Surrogate-model predictions

{"compound": "Li₃N(10-10) covered by Fe₃Al₂Si₄(001)", "method": "ML-r²SCAN+rVV10", "remark": "this method failed a lab check: work of separation", "work of separation [J/m²]": 1.7}